ML estimates for known or invented materials (not first-principles results)

- Pd(001) deposited on KBr(110): ML-r²SCAN+rVV10 with HSE06 band edges electron injection barrier 2.4 eV
- Y(0001) deposited on YAlO<sub>3</sub>(100): ML-r²SCAN+rVV10 with HSE06 band edges electron injection barrier 2.3 eV